Source of all values: a machine-learned model estimating the named method's output, not calculations or measurements. Some random noise has been added.

For one Pd atom in an interstitial position at the buried interface of HfRh₃-covered Si(110) (remark: an idealized interface), the bulk-to-interface segregation energy expected from surrogate r²SCAN is about -2.0 eV.
The relaxed work of separation (impurity left on the energetically preferred surface) obtained with surrogate r2SCAN+rVV10 for the Cd(0001)/anti-rutile-type Ti₂N(110) stack with 3.6e14 atoms/cm² of O between the layers (remark: this method has passed no lab check, and failed one on pairs that react) is 1.5 J m⁻².
Q: What is the surrogate r²SCAN best-site segregation energy (interface minus semiconductor interior) for substitutional Te on the Si site sitting between the Ni₂B film and the Si(111) surface (remark: an idealized interface)? A: -1.6 eV.
In surrogate HSE, the pair binding energy (energy released on pairing) for neutral pair from neutral constituents associated with P on O's site next to S on O's site in rutile SnO2 (P42/mnm) is 0.7 eV.
